# Estimates from a network trained on simulations for known or invented materials (not calculations)

R-3m YOF(0001) on 4H SiC(11-20) / ML-r2SCAN+rVV10 with HSE06 band edges / valence offset (film less substrate) -3.05 eV